# Neural-network predictions for known or invented materials

With ML-r2SCAN+rVV10, we obtain for Fd-3m MgCu2(110) on F-43m GaAs(110) a shortest distance across of 2.4 Å. Calculations on ScSnF5 [Immm] with ML-r²SCAN yield a distance to the next conduction band of 0.8 eV. With ML-r2SCAN shifted to the HSE06 gap, we obtain for Hf2FeNiBi2 [I-42d] a direct absorption at 589 nm of 41 per μm. With ML-r2SCAN+U and HSE06, we obtain for Ca₂Cu₃O₈ [C2/m] an ionic permittivity of 5. With ML-r²SCAN, we obtain for Sr₆La₃In₈Ge [P2₁/c] a volume of 33 Å³/atom. With ML-r2SCAN+rVV10 shifted to the HSE06 gap, we obtain for Cs₄HfThBr₄Cl₈ [P1] a direct absorption at 589 nm of 0 per μm. Calculations on PbV₄Se₈ [R3m] with ML-r²SCAN yield a least unscreened plasma energy over polarisations of 0.7 eV. With ML-r²SCAN, we obtain for BaCaGa₂CuH₁₂O₁₂ [P1̄] a distance to the next conduction band of its spin of 1.9 eV. Calculations on Mn₄P₆O₁₂S [I4̄3m] with ML-r²SCAN yield a vibrational free energy (600 K) of -22 meV/atom. Calculations on Sr2Pd3CuSn2 [P1] with ML-r²SCAN yield a states at Fermi level of 0.44 per eV per atom. With ML-r²SCAN, we obtain for Ti2Ir3Re2 [R-3m] a density of 17 g/cm³. Calculations on MoAgTl₂F₁₁ [P1̄] with ML-r²SCAN yield a highest phonon frequency of 651 cm-1. Calculations on AlSnVO₆ [P4₂nm] with ML-r2SCAN+U yield a hole density of states mass of 1.8 m_e. With ML-r²SCAN, we obtain for PdCu5Al2 [P4/mmm] a rms Fermi velocity of 9 ×10⁵ m/s. Calculations on In0.125Al0.8125Ga0.0625As/MgS0.9375Te0.0625 on In0.3125Ga0.6875P(001) with ML-HSE06 + SOC yield a predicted first layer's gap of 1.8 eV. Calculations on Mo2ZnSi2 [P4/mbm] with ML-r²SCAN yield a cohesive energy of 4.6 eV/atom. With ML-HSE06, we obtain for Zn_Cu in CsCuSe₂ [Pmmm] (remark: further charges may be stable) a transition level below conduction band (0/-1) of 0.2 eV. With ML-r²SCAN, we obtain for BaNi₁₂Bi₃H₂ [P3̄m1] a plasmonic quality −ε1/ε2 at 633 nm of 0.2. With ML-r²SCAN, we obtain for La6Ni4TeC5N4 [R-3] a mean interband ε2 from 800 to 2500 nm of 15. Calculations on Ca₄YAl₂Zn₂Sn₅ [P2/m] with ML-r²SCAN yield a least unscreened plasma energy over polarisations of 1.7 eV. With ML-r2SCAN shifted to the HSE06 gap + SOC, we obtain for RbLiMgTe₂ [I4̄m2] a refractive index at 589 nm (along c) of 2.3. Calculations on Fr₄CuF₆ [R3̄c] with ML-r2SCAN shifted to the HSE06 gap yield a refractive index at 589 nm (across c) of 1.6. Calculations on K₂RbHgH₅ [I4/mcm] with ML-r²SCAN yield a predicted band gap with spin-orbit coupling of 3.4 eV. With ML-r²SCAN, we obtain for Sc₁₀Pt₉ [I4/m] an interband ε2 (3 eV) of 5.4.